At the ML-r2SCAN+rVV10 level, ordered MgSe₀.₇₅S₀.₂₅ (No. 65) shows a bulk modulus B_0 of 71 GPa.
According to ML-r2SCAN+rVV10, C9H14BrCl3 (P-1) has a bulk modulus B_0 of 10 GPa.
According to ML-r2SCAN, ordered Sr₀.₅Ca₀.₅Sn₅ (No. 47) has a formation energy per atom of -0.2 eV/atom.
According to ML-r2SCAN, Ba₂IO₆H (No. 1) has a m_e* of 0.7 m_0.
At the ML-r2SCAN level, Sc₃BS₂(101̄0) (No. 194) shows a WF of 3.6 eV.
At the ML-r2SCAN+rVV10 level, monoclinic HfTe₃ (001)/monoclinic SrGa₄O₇ (100) (remark: this method failed a lab check) shows a separation work of 0.5 J/m^2.
According to ML-r2SCAN with HSE06 band edges, a silicon monovacancy (VSi) in Si₇O₄N₆ (No. 36) (at the defect's most favorable μ limit) (remark: further charges may be stable) has a defect formation enthalpy with the Fermi energy at midgap of 6.4 eV.
According to ML-r2SCAN, Sn₂AlAu₅ (No. 12) has a plasma frequency ω_p of 6.0 eV.